Machine-learning estimates, not calculations

Within surrogate r2SCAN+rVV10, the ThNi2(10-11)/Ag3Sn(001) interface is found to have a work of separation of 2.12 J/m².
the LuPd(110)/Sr2NBr(10-14) interface was studied in surrogate r2SCAN+rVV10 (remark: this method failed a lab check: work of separation), where its work of separation equals 0.89 J/m².
the TiO(20-1)/CuAl(001) interface was studied in surrogate r2SCAN+rVV10, where its work of separation equals 2.89 J/m².
Within surrogate r2SCAN+rVV10, the MoSi2(001)/SrHfO3(001) interface (remark: this method failed a lab check: work of separation) is found to have a work of separation of 1.78 J/m².
the HoMg(100)/NaF(100) interface was studied in surrogate r2SCAN+rVV10 (remark: this method failed a lab check: work of separation), where its work of separation equals 0.56 J/m².
the A15 W(111)/Nb3Pt(111) interface was studied in surrogate r2SCAN+rVV10, where its work of separation equals 6.39 J/m².
Within surrogate r2SCAN+rVV10, the Cu3Au(111)/BaMg2P2(0001) interface (remark: this method failed a lab check: work of separation) is found to have a work of separation of 1.46 J/m².
the PtSe2(0001)/Sb(0001) interface was studied in surrogate r2SCAN+rVV10, where its work of separation equals 0.36 J/m².
Within surrogate r2SCAN+rVV10, the BAs(110)/AlTaO4(010) interface is found to have a work of separation of 0.51 J/m².
Within surrogate r2SCAN+rVV10, the CaTi2O4(001)/NbSe2(0001) interface is found to have a work of separation of 1.72 J/m².
Within surrogate r2SCAN+rVV10, the V2AlC(10-10)/NaBr(110) interface (remark: this method failed a lab check: work of separation) is found to have a work of separation of 0.37 J/m².
I41md NbAs(001) on I4/mmm NbGa3(001) was studied in surrogate r2SCAN+rVV10, where its work of separation equals 4.1 J/m².
Within surrogate r2SCAN+rVV10, Pnma Ca2Ge(001) on Pca21 HfO2(100) is found to have a work of separation of 1.23 J/m².
the CrB4(101)/BaCu2O2(001) interface was studied in surrogate r2SCAN+rVV10 (remark: this method failed a lab check: work of separation), where its work of separation equals 1.37 J/m².
Within surrogate r2SCAN+rVV10, the SrY2O4(101)/LiBr(110) interface is found to have a work of separation of 0.56 J/m².
Within surrogate r2SCAN+rVV10, the Hf(10-10)/Sn(110) interface is found to have a work of separation of 2.82 J/m².
Within surrogate r2SCAN+rVV10, the FeCo(110)/RbErS2(10-14) interface (remark: this method failed a lab check: work of separation) is found to have a work of separation of 1.46 J/m².
Within surrogate r2SCAN+rVV10, the YNi2(110)/Nb3Se4(10-10) interface is found to have a work of separation of 2.22 J/m².
Within surrogate r2SCAN+rVV10, the LaNi2(100)/TaC(100) interface is found to have a work of separation of 2.55 J/m².
the Ag3Sn(021)/RbHoSe2(10-14) interface was studied in surrogate r2SCAN+rVV10 (remark: this method failed a lab check: work of separation), where its work of separation equals 0.75 J/m².
Within surrogate r2SCAN+rVV10, the Zr(10-10)/TiH2(101) interface is found to have a work of separation of 2.99 J/m².
the BaMg2Sb2(0001)/SnWO4(010) interface was studied in surrogate r2SCAN+rVV10, where its work of separation equals 0.46 J/m².
Within surrogate r2SCAN+rVV10, the PrMg(100)/TaC(100) interface is found to have a work of separation of 2.16 J/m².
the TaN(10-10) [P-6m2]/Pd13Te3(100) interface was studied in surrogate r2SCAN+rVV10, where its work of separation equals 1.76 J/m².
Within surrogate r2SCAN+rVV10, the hexagonal ZnS(0001)A [4H polytype]/La3TaO7(110) interface is found to have a work of separation of 1.48 J/m².
Within surrogate r2SCAN+rVV10, the Ti6O(0001)/Y2Si2O7(010) interface (remark: this method failed a lab check: work of separation) is found to have a work of separation of 1.78 J/m².
Within surrogate r2SCAN+rVV10, Ni(111) on GaPO4(01−12) (berlinite structure) (remark: this method failed a lab check: a work of adhesion's change between two substrates) is found to have a work of separation of 1.16 J/m².
Within surrogate r2SCAN+rVV10, the Ta2GaC(0001)/Te2O5(001) interface (remark: this method failed a lab check: work of separation) is found to have a work of separation of 3.56 J/m².
Pnma Ni2Si(100) on Pm-3m Ca3BiN(110) was studied in surrogate r2SCAN+rVV10 (remark: this method failed a lab check: work of separation), where its work of separation equals 2.08 J/m².
the TiAl3(001)/BaSrTi2O6(110) [perovskite (100)] interface was studied in surrogate r2SCAN+rVV10 (remark: this method failed a lab check: work of separation), where its work of separation equals 2.64 J/m².
Within surrogate r2SCAN+rVV10, the Sr(0001)/Y5Ge3(0001) interface is found to have a work of separation of 1.35 J/m².
the LaMg2(111)/Ca4P2O(001) interface was studied in surrogate r2SCAN+rVV10 (remark: this method failed a lab check: work of separation), where its work of separation equals 0.88 J/m².